Estimates from a network trained on simulations for known or invented materials:

AlSr2SbO5 (P212121, no. 19) by ML-r²SCAN -> maximum polar LO phonon wavenumber 884 cm^-1
V3Bi2O8 (C2/m, no. 12) by ML-r2SCAN+U and HSE06 -> maximum polar LO phonon wavenumber 744 cm^-1
BaRb4Br6 (Cmcm, no. 63) by ML-r2SCAN+rVV10 and r2SCAN -> maximum polar LO phonon wavenumber 151 cm^-1
B2SiO5 (P21/c) by ML-GGA-PBEsol -> maximum polar LO phonon wavenumber 1426 cm^-1
PtCs2Cl4 (P-62m, no. 189) by ML-r2SCAN and r2SCAN+rVV10 -> maximum polar LO phonon wavenumber 326 cm^-1
BiGeTe3 (P-31m, no. 162) by ML-r2SCAN+rVV10 and r2SCAN -> maximum polar LO phonon wavenumber 247 cm^-1
CaNaF3 (Pm-3m, no. 221) by ML-r²SCAN -> maximum polar LO phonon wavenumber 510 cm^-1
Ra2Sn2BiPO8 (P1) by ML-r²SCAN -> maximum polar LO phonon wavenumber 1034 cm^-1